{"formula": "Pm-3m ZrRu(110) on Pnma SrV2O6(100)", "xc": "ML-r2SCAN+rVV10", "remark": "this method failed a lab check", "W_sep [J m⁻²]": 2.04}
{"formula": "cubic KMgF₃(110) on top of rhombohedral LaAlO₃(101̄4)", "xc": "ML-r2SCAN+rVV10", "remark": "this method failed a lab check", "W_sep [J m⁻²]": 2.50}